# Predictions of a model fitted to DFT for real and hypothetical materials (not calculations)

Calculations on the (1 0 0) surface of barium iron arsenide (BaFe4As4) in P4/mmm, No. 123 with an ML model of the study of adsorption in HSE06+D4 (starting from r2SCAN+rVV10's structures) yield an adsorption energy of H by HSE06+D4 of -0.2 eV.
Calculations on CaCrMoO4 in P-42c with ML-r2SCAN+U yield a predicted band gap of 2.3 eV.
Calculations on La8AgGa2 intermetallic in C2/m, No. 12 with ML-DFT (r2SCAN) yield a plasma frequency of 2.2 eV.
With ML-DFT (r2SCAN), we obtain for Nb/Ca site exchange in Nb3Ca intermetallic in Pm-3n, No. 223 (charge: 0) an energy to exchange two nearby atoms of 1.3 eV.
With ML-hybrid DFT (HSE06), we obtain for magnesium replacing copper in barium yttrium copper telluride (BaYCuTe3) in Cmcm, No. 63 (remark: further charges may be stable) a transition level above valence band (+1/0) of 1.1 eV.
Calculations on SiS2(110) (Ibam) covered by SrF2(111) (Fm-3m) with ML-r2SCAN+rVV10 with HSE06 band edges yield a valence offset (film less substrate) of -2.5 eV.
Calculations on Sn2GeS5 in P2_1/c, No. 14 with ML-DFT (r2SCAN) (remark: without LO-TO splitting) yield a highest zone-center phonon of 405 cm⁻¹.
With ML-r2SCAN+rVV10, we obtain for Sn3SiS8 in P-3m1, No. 164 a formation energy of -0.5 eV per atom.
With ML-r2SCAN+rVV10, we obtain for LaRh(010) (Cmcm) on CuAlO2(01-12) (R-3m) (remark: this method failed a lab check) a work of separation of 1.1 J/m².
Calculations on TiV2N in C2221 with ML-r2SCAN, from the Fermi surface yield a mean plasma frequency of 2.8 eV.
Calculations on C12H8BrLiN2 in P-1, No. 2 with ML-r2SCAN+rVV10 yield a shear modulus of 5 GPa.
Calculations on In0.5Ga0.5Sb/In0.1875Al0.75Ga0.0625As0.5Sb0.5 on GaSb(001) with ML-HSE06 with spin–orbit coupling (remark: this method failed a lab check) yield a hole barrier from the first layer into the second of 0.7 eV.